Estimated by a model fitted to DFT

Q: What does estimated r²SCAN+rVV10 give for cubic CsHgF₃ (110) grown on tetragonal Rb₂CaH₄ (001)?
A: The ideal work of separation is 0.3 J m⁻².

Q: What does estimated r²SCAN+rVV10 give for hexagonal WN (101̄0) grown on trigonal BaMg₂Bi₂ (0001) (remark: this method failed a lab check: work of separation)?
A: The ideal work of separation is 0.9 J m⁻².

Task: estimate the estimated r²SCAN+rVV10 result for Heusler Co₂FeSi (110) grown on cubic Sr₃SnO (100).
Answer: ideal work of separation 2.1 J m⁻²

Q: What does estimated r²SCAN+rVV10 give for orthorhombic CaCl₂ (110) grown on rhombohedral RbSmSe₂ (101̄4)?
A: The ideal work of separation is 0.6 J m⁻².